At the ML-r2SCAN meta-GGA level, a neutral Pd vacancy in paolovite (Pd2Sn) (palladium-rich environment) shows a defect formation energy without geometry optimisation of 1.00 eV.
According to ML-r2SCAN meta-GGA, a neutral Sn vacancy in MnRh2Sn in No. 225 (tin-rich environment) has a defect formation energy without geometry optimisation of 3.35 eV.
According to ML-r2SCAN meta-GGA, a neutral P vacancy in GaP7Ti4 in No. 24 (phosphorus-rich environment) has a defect formation energy without geometry optimisation of 1.82 eV.
According to ML-r2SCAN meta-GGA, a neutral Pt vacancy in InLaPt2 in No. 194 (platinum-rich environment) has a defect formation energy without geometry optimisation of 1.53 eV.
According to ML-r2SCAN meta-GGA, a neutral Ga vacancy in Ga3La5 in No. 12 (gallium-rich environment) has a defect formation energy without geometry optimisation of 1.86 eV.
According to ML-r2SCAN meta-GGA, a neutral Fe vacancy in FeNdO3 in No. 62 (iron-rich environment) has a defect formation energy without geometry optimisation of 8.0 eV.
According to ML-r2SCAN meta-GGA, a neutral H vacancy in C14H21NO3 in No. 4 (hydrogen-rich environment) has a defect formation energy without geometry optimisation of 2.08 eV.
According to ML-r2SCAN meta-GGA, a neutral Pd vacancy in Pd2Zn in No. 71 (palladium-rich environment) has a defect formation energy without geometry optimisation of 1.35 eV.
At the ML-r2SCAN meta-GGA level, a neutral O vacancy in HfO6Si2 in No. 5 (oxygen-rich environment) shows a defect formation energy without geometry optimisation of 6.6 eV.
According to ML-r2SCAN meta-GGA, a neutral Sc vacancy in Al7N8Sc in No. 8 (scandium-rich environment) has a defect formation energy without geometry optimisation of 9.9 eV.
According to ML-r2SCAN meta-GGA, a neutral Fe vacancy in Fe5Ga in No. 164 (iron-rich environment) has a defect formation energy without geometry optimisation of 1.61 eV.
According to ML-r2SCAN meta-GGA, a neutral P vacancy in KNbO13P4 in No. 19 (phosphorus-rich environment) has a defect formation energy without geometry optimisation of 15.7 eV.
According to ML-r2SCAN meta-GGA, a neutral Cu vacancy in Co3Cu in P6322 (Cu-rich) has a defect formation energy without geometry optimisation of 1.35 eV.
At the ML-r2SCAN meta-GGA level, a neutral Sr vacancy in S4SrTa2 in No. 12 (strontium-rich environment) shows a defect formation energy without geometry optimisation of 3.51 eV.
At the ML-r2SCAN meta-GGA level, a neutral Dy vacancy in Dy3O6Y in No. 15 (dysprosium-rich environment) shows a defect formation energy without geometry optimisation of 15.8 eV.
At the ML-r2SCAN meta-GGA level, a neutral Pm vacancy in Ca3Ge4OsPm2 in No. 115 (promethium-rich environment) shows a defect formation energy without geometry optimisation of 4.06 eV.
According to ML-r2SCAN meta-GGA, a neutral Co vacancy in AgAl2Co2Sn5 in No. 127 (cobalt-rich environment) has a defect formation energy without geometry optimisation of 1.01 eV.
At the ML-r2SCAN+rVV10 level, a neutral Te vacancy in CeCuKTe3 in No. 63 (tellurium-rich environment) shows a defect formation energy without geometry optimisation of 2.74 eV.
According to ML-r2SCAN meta-GGA, a neutral Sc vacancy in AgScZn4 in No. 216 (scandium-rich environment) has a defect formation energy without geometry optimisation of 2.47 eV.
According to ML-r2SCAN meta-GGA, a neutral In vacancy in Al3InSb4 in No. 31 (indium-rich environment) has a defect formation energy without geometry optimisation of 3.24 eV.
At the ML-r2SCAN meta-GGA level, a neutral S vacancy in BeCdMg2S4 in No. 121 (sulfur-rich environment) shows a defect formation energy without geometry optimisation of 4.59 eV.
According to ML-r2SCAN+rVV10, a neutral P vacancy in Ge2P4Sr3 in No. 14 (phosphorus-rich environment) has a defect formation energy without geometry optimisation of 2.63 eV.
According to ML-r2SCAN+rVV10, a neutral Al vacancy in Al2Se3 in No. 62 (aluminum-rich environment) has a defect formation energy without geometry optimisation of 5.07 eV.
At the ML-r2SCAN+rVV10 level, a neutral O vacancy in Ca2TeO in R3m (O-rich) shows a defect formation energy without geometry optimisation of 7.1 eV.